# ML estimates for known or invented materials (not simulated directly)

compound	method	remark	result
In0.125Al0.8125Ga0.0625N/Al0.4375Ga0.5625N on GaN(0001)	ML-HSE06+SOC	this method failed a lab check	conduction band discontinuity ΔE$_c$ (positive if higher in Al$_{0.4375}$Ga$_{0.5625}$N) -0.06 eV
InP$_{0.0625}$As$_{0.9375}$/Ga$_{0.8125}$In$_{0.1875}$Sb heterostructure on InAs(110)	ML-HSE06+SOC	this method failed a lab check	conduction band discontinuity ΔE$_c$ (positive if higher in In$_{0.1875}$Ga$_{0.8125}$Sb) 0.86 eV
In$_{0.125}$Al$_{0.625}$Ga$_{0.25}$N/In$_{0.0625}$Al$_{0.75}$Ga$_{0.1875}$N heterostructure on ZnO(10$\bar{1}$0)	ML-HSE06+SOC	this method failed a lab check	conduction band discontinuity ΔE$_c$ (positive if higher in In$_{0.0625}$Al$_{0.75}$Ga$_{0.1875}$N) 0.30 eV
InP/Cd0.625Mg0.375Se on In0.1875Ga0.8125As(001)	ML-HSE06+SOC	this method failed a lab check	conduction band discontinuity ΔE$_c$ (positive if higher in Cd$_{0.625}$Mg$_{0.375}$Se) -0.02 eV
Zn$_{0.875}$Cd$_{0.125}$Se$_{0.1875}$Te$_{0.8125}$/InAs heterostructure on InAs(001)	ML-HSE06+SOC	this method failed a lab check	conduction band discontinuity ΔE$_c$ (positive if higher in InAs) -1.25 eV
CdTe/InP$_{0.4375}$As$_{0.5625}$ heterostructure on MgTe(001)	ML-HSE06+SOC	this method failed a lab check	conduction band discontinuity ΔE$_c$ (positive if higher in InAs$_{0.5625}$P$_{0.4375}$) -0.92 eV
In$_{0.375}$Ga$_{0.625}$As$_{0.8125}$P$_{0.1875}$/Al$_{0.6875}$Ga$_{0.3125}$As$_{0.25}$P$_{0.75}$ heterostructure on AlAs$_{0.4375}$P$_{0.5625}$(001)	ML-HSE06+SOC	this method failed a lab check	conduction band discontinuity ΔE$_c$ (positive if higher in Al$_{0.6875}$Ga$_{0.3125}$As$_{0.25}$P$_{0.75}$) 0.09 eV
Al$_{0.625}$In$_{0.375}$As/Cd$_{0.4375}$Zn$_{0.5625}$Se heterostructure on Zn$_{0.52}$Cd$_{0.48}$Se(001)	ML-HSE06+SOC	this method failed a lab check	conduction band discontinuity ΔE$_c$ (positive if higher in Zn$_{0.5625}$Cd$_{0.4375}$Se) -0.52 eV
In$_{0.1875}$Al$_{0.3125}$Ga$_{0.5}$Sb/Ga$_{0.1875}$Al$_{0.8125}$Sb heterostructure on GaSb(001)	ML-HSE06+SOC	this method failed a lab check	conduction band discontinuity ΔE$_c$ (positive if higher in Al$_{0.8125}$Ga$_{0.1875}$Sb) 0.19 eV
Sn$_{0.125}$Ge$_{0.875}$/Ge$_{0.6875}$Si$_{0.3125}$ heterostructure on Si$_{0.40625}$Ge$_{0.59375}$(001)	ML-HSE06+SOC	this method failed a lab check	conduction band discontinuity ΔE$_c$ (positive if higher in Si$_{0.3125}$Ge$_{0.6875}$) 0.03 eV
Mg$_{0.8125}$Zn$_{0.1875}$Se/Cd$_{0.125}$Mg$_{0.875}$Se$_{0.4375}$Te$_{0.5625}$ heterostructure on In$_{0.125}$Al$_{0.875}$As(001)	ML-HSE06+SOC	this method failed a lab check	conduction band discontinuity ΔE$_c$ (positive if higher in Cd$_{0.125}$Mg$_{0.875}$Se$_{0.4375}$Te$_{0.5625}$) 0.06 eV
GaAs0.25Sb0.75/Hg0.3125Zn0.6875S0.5Se0.125Te0.375 on In0.75Al0.25As(001)	ML-HSE06+SOC	this method failed a lab check	conduction band discontinuity ΔE$_c$ (positive if higher in Hg$_{0.3125}$Zn$_{0.6875}$S$_{0.5}$Se$_{0.125}$Te$_{0.375}$) -0.28 eV
AlN/In0.0625Al0.0625Ga0.875N on GaN(0001)	ML-HSE06+SOC	this method failed a lab check	conduction band discontinuity ΔE$_c$ (positive if higher in In$_{0.0625}$Al$_{0.0625}$Ga$_{0.875}$N) -1.47 eV
Al$_{0.3125}$In$_{0.6875}$As/MgTe$_{0.0625}$Se$_{0.9375}$ heterostructure on InP(001)	ML-HSE06+SOC	this method failed a lab check	conduction band discontinuity ΔE$_c$ (positive if higher in MgSe$_{0.9375}$Te$_{0.0625}$) 0.71 eV
In$_{0.125}$Al$_{0.3125}$Ga$_{0.5625}$N/InN heterostructure on GaN(10$\bar{1}$0)	ML-HSE06+SOC	this method failed a lab check	conduction band discontinuity ΔE$_c$ (positive if higher in InN) -1.24 eV
In0.6875Al0.3125As0.75P0.25/Al0.625Ga0.375As0.8125P0.1875 on Zn0.625Cd0.375Se(001)	ML-HSE06+SOC	this method failed a lab check	conduction band discontinuity ΔE$_c$ (positive if higher in Al$_{0.625}$Ga$_{0.375}$As$_{0.8125}$P$_{0.1875}$) 0.28 eV
Al$_{0.5}$Ga$_{0.5}$As$_{0.625}$Sb$_{0.375}$/In$_{0.5625}$Al$_{0.125}$Ga$_{0.3125}$As heterostructure on GaSb(110)	ML-HSE06+SOC	this method failed a lab check	conduction band discontinuity ΔE$_c$ (positive if higher in In$_{0.5625}$Al$_{0.125}$Ga$_{0.3125}$As) -0.64 eV
ZnTe$_{0.375}$S$_{0.625}$/GaP$_{0.125}$As$_{0.875}$ heterostructure on GaAs(001)	ML-HSE06+SOC	this method failed a lab check	conduction band discontinuity ΔE$_c$ (positive if higher in GaAs$_{0.875}$P$_{0.125}$) -0.19 eV
CdS0.1875Se0.8125/MgS0.5Se0.25Te0.25 on In0.0625Ga0.9375Sb(001)	ML-HSE06+SOC	this method failed a lab check	conduction band discontinuity ΔE$_c$ (positive if higher in MgS$_{0.5}$Se$_{0.25}$Te$_{0.25}$) 1.37 eV
Al0.5625Ga0.4375As/AlAs0.4375P0.5625 on Zn0.5625Cd0.4375Se(001)	ML-HSE06+SOC	this method failed a lab check	conduction band discontinuity ΔE$_c$ (positive if higher in AlAs$_{0.4375}$P$_{0.5625}$) -0.43 eV
Al0.1875Ga0.8125As0.1875P0.8125/AlAs0.4375P0.5625 on GaP(001)	ML-HSE06+SOC	this method failed a lab check	conduction band discontinuity ΔE$_c$ (positive if higher in AlAs$_{0.4375}$P$_{0.5625}$) -0.48 eV
Ge$_{0.78125}$Si$_{0.21875}$/Si heterostructure on Si(110)	ML-HSE06+SOC	this method failed a lab check	conduction band discontinuity ΔE$_c$ (positive if higher in Si) -0.12 eV
Zn0.0625Cd0.9375Se/ZnTe on CdSe(001)	ML-HSE06+SOC	this method failed a lab check	conduction band discontinuity ΔE$_c$ (positive if higher in ZnTe) 1.35 eV
Al$_{0.875}$Ga$_{0.125}$As$_{0.9375}$Sb$_{0.0625}$/Ge$_{0.65625}$Si$_{0.34375}$ heterostructure on Si$_{0.5}$Ge$_{0.5}$(001)	ML-HSE06+SOC	this method failed a lab check	conduction band discontinuity ΔE$_c$ (positive if higher in Si$_{0.34375}$Ge$_{0.65625}$) 0.05 eV